Predictions of a model fitted to DFT for materials that may not exist (not simulated directly)

At the ML-r2SCAN level, a-Co-Hf-Si (21 at.% Hf and 16 at.% Si, balance Co) (remark: a learned potential made the glass) shows an energy of formation ΔEf of -0.24 eV atom⁻¹.
At the ML-r2SCAN level, BaSm2Sc2O7 (R3m) shows a K0 of 149 GPa.
At the ML-r2SCAN+rVV10 with HSE06 band edges level, L21 Co2FeAl(111)/zircon-type YVO4(100) (remark: this method failed a lab check) shows an n-type SBH of 0.40 eV.
At the ML-r2SCAN level, a neutral O vacancy (VO) in Nb15O37 (C2/m) (O-rich limit) shows a formation energy E_f of 4.30 eV.
At the ML-r2SCAN level, a single Pt ↔ W site swap in WPt3 (P63/mmc) (charge: 0) shows a defect formation energy E_form of a closely spaced antisite pair of 1.30 eV.
According to ML-r2SCAN+rVV10, Mg2C (C2) (temperature: 300) has an average lattice thermal conductivity κL at 300 K without isotope scattering (Boltzmann transport equation, r2SCAN) of 13.2 W/m-K.
According to ML-r2SCAN, BaCo2Ga2 (Fddd) has a ΔEf of -0.18 eV atom⁻¹.
At the ML-HSE06 level, Rb2Y2PaS6 (C2/m) shows a predicted band-gap energy of 2.08 eV.
At the ML-r2SCAN on a learned potential's paths level, In_i migration in BaIn4Se7 (Cc) (ion charge: 2, path: the easiest) shows a migration energy of 0.65 eV.
At the ML-r2SCAN level, the (21-30) surface of Sr2In3Ga10Sn (P6/mmm) shows a surface energy γ of 0.52 J m⁻².
According to ML-r2SCAN+rVV10 with HSE06 band edges, rhombohedral Ge4As2Te7(0001) deposited on wurtz-stannite AgCd2GaS4(100) has a valence band lineup (Ge4As2Te7 measured from AgCd2GaS4) of 1.56 eV.
According to ML-HSE06, glassy Te-Sb-Ge (39 at.% Sb and 13 at.% Ge, balance Te) (remark: a learned potential made the glass) has a predicted electronic band gap ignoring tail states of 1.17 eV.
At the ML-HSE06 level, AlSr4Pt12TaO32 (P-1) shows a predicted band-gap energy of 2.83 eV.
According to an ML model of a dielectric-dependent hybrid+SOC, the β-AlIn0.25Ga0.75O3/β-(In0.125Ga0.875)2O3 heterojunction, (−201) orientation, at the in-plane lattice constant of β-Al1.25Ga0.75O3 (remark: this method failed a lab check) has a valence band lineup (β-AlIn0.25Ga0.75O3 measured from β-In0.25Ga1.75O3) of -0.20 eV.
At the ML-r2SCAN+rVV10 level, Zn2Sn2As3Sb (C2/c) (remark: without LO-TO splitting) shows a highest-frequency Γ mode without LO–TO splitting of 238 cm^-1.
At the ML-r2SCAN+rVV10 level, FeTe (P4/nmm) shows an average linear thermal expansion coefficient at 300 K of 15.5 ×10⁻⁶ K⁻¹.
According to an ML model of a dielectric-dependent hybrid+SOC, Ba0.5Ca0.5Zr0.75Sn0.25O3/AgTaO3 on K0.5Ag0.5TaO3(001) (remark: this method failed a lab check) has a valence band lineup (Ba0.5Ca0.5Zr0.75Sn0.25O3 measured from AgTaO3) of -1.05 eV.
According to ML-r2SCAN+rVV10, the interface between Mo(110) and CaO(001) (rock salt type) (remark: this method failed a lab check) has a work of separation of 1.07 J m⁻².
At the ML-r2SCAN level, CaTaGa4Al4Ge4 (P1) shows an intrinsic resistivity at 300 K of 41.0 micro-ohm cm.
According to ML-r2SCAN+rVV10, Fe(110) on TaC(001) (rock salt structure) (remark: this method failed a lab check) has a work of separation of 3.42 J m⁻².
At the ML-r2SCAN+U and HSE06 level, ZnNi2F6 (P42/mnm) shows an optical permittivity ε_opt of 2.38.
At the ML-r2SCAN with HSE06 band edges level, Pt2Si on ZnS(001) (remark: this method failed a lab check) shows an n-type SBH of 1.63 eV.
At the ML-HSE06 level, the (100) facet of SrHAsO4·H2O (Pbca) (from the bulk band edges) shows a valence band maximum below the vacuum level of 8.09 eV.
At the ML-r2SCAN level, HfPt2O8 (C2/m) (remark: without LO-TO splitting) shows a highest-frequency Γ mode without LO–TO splitting of 881 cm^-1.